Machine-learning estimates, not calculations

compound	symmetry	case	theory	result
monoclinic zirconium dioxide	P2_1/c, no. 14	Cd-Cl pair (Cd_{Zr}–Cl_{O})	estimated DFT-HSE06	complex binding energy (> 0 is attractive) for Cd_{Zr}^{×} + Cl_{O}^{•••} ⇌ (Cd_{Zr}-Cl_{O})^{•••} 1.4 eV
HfZrO4 (HZO)	Pc, no. 7	As-La pair (As_{Hf}–La_{Zr}), atomically ordered alloy	ML-estimated DFT-HSE06	complex binding energy (> 0 is attractive) for neutral defects 3.61 eV
diamond-cubic germanium	Fd-3m, no. 227	Pd-F pair (Pd_{Ge}–F_{i})	estimated DFT-HSE06	complex binding energy (> 0 is attractive) for neutral defects 0.71 eV
c-silicon	-	Bi-Pd pair (Bi_{Si}–Pd_{Si})	estimated DFT-HSE06	complex binding energy (> 0 is attractive) for Bi_{Si}^{×} + Pd_{Si}′ ⇌ (Bi_{Si}-Pd_{Si})′ 0.79 eV
cubic Y2O3	Ia-3	Mg on Y's site next to P on O's site	ML-predicted DFT-HSE06	complex binding energy (> 0 is attractive) for Mg_{Y}′ + P_{O}^{•} ⇌ (Mg_{Y}-P_{O})^{×} 1.22 eV
alpha-quartz silicon dioxide	-	Ga-Sn pair (Ga_{Si}–Sn_{Si})	estimated DFT-HSE06	complex binding energy (> 0 is attractive) for Ga_{Si}^{•} + Sn_{Si}^{×} ⇌ (Ga_{Si}-Sn_{Si})^{•} 0.17 eV
baddeleyite-type hafnia	-	Fe-K pair (Fe_{Hf}–K_{i})	ML-predicted DFT-HSE06	complex binding energy (> 0 is attractive) for Fe_{Hf}^{•} + K_{i}^{•} ⇌ (Fe_{Hf}-K_{i})^{••} 0.11 eV
2H-molybdenum disulphide	-	Al-vacancy pair (Al_{Mo}–Va_{S})	ML-estimated DFT-HSE06	complex binding energy (> 0 is attractive) for Al_{Mo}′′ + Va_{S}^{×} ⇌ (Al_{Mo}-Va_{S})′′ 0.58 eV
beta-silicon nitride	-	Nb-Re pair (Nb_{Si}–Re_{Si})	ML-estimated DFT-HSE06	complex binding energy (> 0 is attractive) for Nb_{Si}^{×} + Re_{Si}^{×} ⇌ (Nb_{Si}-Re_{Si})^{×} 1.02 eV
cassiterite (stannic oxide)	-	Ta-N pair (Ta_{Sn}–N_{i})	ML-predicted DFT-HSE06	complex binding energy (> 0 is attractive) for Ta_{Sn}^{•} + N_{i}^{×} ⇌ (Ta_{Sn}-N_{i})^{•} 0.44 eV
C (carbon)	Fd-3m, no. 227	Al-Cl pair (Al_{C}–Cl_{i})	ML-estimated DFT-HSE06	complex binding energy (> 0 is attractive) for Al_{C}^{×} + Cl_{i}^{•} ⇌ (Al_{C}-Cl_{i})^{•} 1.77 eV
sinoite (disilicon dinitride oxide)	-	Si-Y pair (Si_{N}–Y_{Si})	surrogate DFT-HSE06	complex binding energy (> 0 is attractive) for Si_{N}^{•} + Y_{Si}^{•} ⇌ (Si_{N}-Y_{Si})^{••} 3.81 eV
zinc-blende GaAs	F-43m	vacancy of Ga next to interstitial Cl	estimated DFT-HSE06	complex binding energy (> 0 is attractive) for Fermi energy at mid-gap 2.06 eV
zinc-blende indium(III) phosphide	-	Sn-O pair (Sn_{In}–O_{i})	estimated DFT-HSE06	complex binding energy (> 0 is attractive) for Sn_{In}^{•} + O_{i}^{×} ⇌ (Sn_{In}-O_{i})^{•} 0.09 eV
sapphire (aluminum oxide)	-	C-C pair (C_{Al}–C_{i})	ML-DFT-HSE06	complex binding energy (> 0 is attractive) for neutral defects 4.63 eV
rhombohedral LaAlO3	R-3c	La on Al's site next to interstitial Ni	ML-DFT-HSE06	complex binding energy (> 0 is attractive) for La_{Al}^{×} + Ni_{i}^{••••} ⇌ (La_{Al}-Ni_{i})^{••••} 0.65 eV
romarchite (stannous oxide)	-	Sc-N pair (Sc_{Sn}–N_{i})	ML-predicted DFT-HSE06	complex binding energy (> 0 is attractive) for Fermi energy at mid-gap 0.84 eV
rutile germania	-	La-vacancy pair (La_{Ge}–Va_{Ge})	ML-DFT-HSE06	complex binding energy (> 0 is attractive) for Fermi energy at mid-gap 1.75 eV
wurtzite AlN	P63mc	Se on N's site next to interstitial Li	ML-DFT-HSE06	complex binding energy (> 0 is attractive) for Se_{N}^{×} + Li_{i}^{•} ⇌ (Se_{N}-Li_{i})^{•} 0.34 eV
CuAu-I ordered As2GaIn	-	Ge-Si pair (Ge_{Ga}–Si_{Ga}), atomically ordered alloy	ML-DFT-HSE06	complex binding energy (> 0 is attractive) for neutral defects -0.28 eV
beta-gallium(III) oxide	C2/m, no. 12	C-Mo pair (C_{O}–Mo_{Ga})	ML-estimated DFT-HSE06	complex binding energy (> 0 is attractive) for C_{O}^{×} + Mo_{Ga}^{•} ⇌ (C_{O}-Mo_{Ga})^{•} 0.66 eV
tetragonal STO	-	Ca-Ta pair (Ca_{Sr}–Ta_{Ti})	ML-estimated DFT-HSE06	complex binding energy (> 0 is attractive) for neutral defects -0.14 eV
zinc-blende SiGe	F-43m	B on Ge's site next to P on Si's site, an ordered alloy	ML-DFT-HSE06	complex binding energy (> 0 is attractive) for neutral defects 1.33 eV
2H-tungsten diselenide	-	B-vacancy pair (B_{W}–Va_{W})	estimated DFT-HSE06	complex binding energy (> 0 is attractive) for neutral defects 1.17 eV